Predictions of a model fitted to DFT (not first-principles results)

| Compound | Method | Remark | E [GPa] |
|---|---|---|---|
| amorphous Al62Ba38 oxide | ML-r2SCAN+rVV10 | a learned potential made the glass | 68 |
| amorphous La55Ni23Zr22 oxynitride with 29% N | ML-r2SCAN+rVV10 | a learned potential made the glass | 87 |